Every entry in this file is a machine-learned estimate of what the listed functional would return, not a calculated or measured result. Some random noise has been added.

Modelling Zr at an interstitial site at the junction of Pd (fcc) and Si(111) (remark: an idealized interface) with ML-r2SCAN, one finds that the interface segregation energy is -1.9 eV.
Note that the ML-HSE06 pair binding energy (neutral charge states, negative if unbound) for one Ag atom in place of a host Ga atom with a single Ba atom replacing Ga as its nearest neighbour in InGaAs2 is about 0.8 eV.
For an interface holding C at an areal density of 5.5 nm^-2 between Pd(001) and ZrO2(101) (tetragonal zirconia structure) (remark: this method failed a lab check: a work of adhesion's change between two substrates), we find the ML-r2SCAN+rVV10 relaxed interfacial work of separation to be 1.06 J/m².
Method: ML-HSE06; property: binding energy; structure: substitutional Sn on the Ge site and Ru on a host lattice site side by side in germanium (remark: all defects neutral); value: 0.1 eV.
With exchange and correlation described by ML-HSE06, the binding energy (energy released when two neutral defects form a neutral pair) for the 1NN complex of an interstitial Ta atom with Fe at an interstitial site in Si (Fd-3m) is 1.2 eV.
What does ML-HSE06 give for the complex binding energy (sum of the two neutral formation energies minus that of the neutral pair) of one Cd atom in place of a host Si atom immediately neighbouring N on a host lattice site in silicon? 2.4 eV.
Going by ML-r2SCAN+rVV10, the work of adhesion (energy per area to part the interface into relaxed surfaces, leaving the impurity where the energy is lower) for B-type pentoxide-type Nb2O5(110) coated with Os(0001), with P impurities at 1.2e15 cm⁻² at the boundary (remark: this method failed a lab check: a work of adhesion's change between two substrates) should be 0.96 J/m².
For a system consisting of a single N interstitial captured by a vacancy on the Sb sublattice in GaSb (F-43m), the ML-HSE06 pair binding energy (energy of the isolated neutral defects minus that of the neutral pair) is 2.89 eV.
